Estimates for ideal, clean interfaces

orthorhombic TiGe2(001) deposited on tetragonal InGaAs2(001) [zincblende (100)] | estimated r2SCAN+rVV10 (remark: this method failed a lab check: work of separation) | work of separation 1.4 J/m²
cubic HoRh(110) deposited on cubic Rb2O(110) | estimated r2SCAN+rVV10 (remark: this method failed a lab check: work of separation) | work of separation 1.5 J/m²
orthorhombic PtGe(011) deposited on monoclinic Ir4Si5(001) | estimated r2SCAN+rVV10 | work of separation 2.8 J/m²
I4/mmm NbPd3(112) on Im-3m Cs(110) | estimated r2SCAN+rVV10 | work of separation 1.2 J/m²
orthorhombic Te2SO7(110) deposited on orthorhombic PbO(100) | estimated r2SCAN+rVV10 | work of separation 0.3 J/m²
Cr(110)/berlinite-type GaPO4(01−12) interface | estimated r2SCAN+rVV10 (remark: this method failed a lab check: a work of adhesion's change between two substrates) | work of separation 1.8 J/m²
Be(0001)/lithium niobate-type LiNbO3(11−20) interface | estimated r2SCAN+rVV10 (remark: this method failed a lab check: a work of adhesion's change between two substrates) | work of separation 1.4 J/m²
hexagonal NbAu2(11-20) deposited on cubic HfRu(110) | estimated r2SCAN+rVV10 | work of separation 4.4 J/m²
hexagonal Nb3Te4(10-10) deposited on hexagonal Ti2AlN(0001) | estimated r2SCAN+rVV10 | work of separation 2.3 J/m²
hexagonal Mg(10-10) deposited on rhombohedral PdCoO2(01-15) | estimated r2SCAN+rVV10 | work of separation 3 J/m²
tetragonal CoGa3(100) deposited on TaN(10-10) (P-6m2) | estimated r2SCAN+rVV10 | work of separation 1.7 J/m²
cubic TbZn(100) deposited on orthorhombic CoAsS(010) | estimated r2SCAN+rVV10 (remark: this method failed a lab check: work of separation) | work of separation 3 J/m²
cubic ScNi2(111) deposited on cubic CdF2(111) | estimated r2SCAN+rVV10 (remark: this method failed a lab check: work of separation) | work of separation 3 J/m²
Be(0001)/fluorite-type PbF2(110) interface | estimated r2SCAN+rVV10 (remark: this method failed a lab check: a work of adhesion's change between two substrates) | work of separation 0.4 J/m²
Tl(0001) on ZrSiO4(101) (zircon structure) | estimated r2SCAN+rVV10 (remark: this method failed a lab check: a work of adhesion's change between two substrates) | work of separation 0.8 J/m²
cubic Ni3Si(110) deposited on cubic Ir3Ge7(110) | estimated r2SCAN+rVV10 | work of separation 3.7 J/m²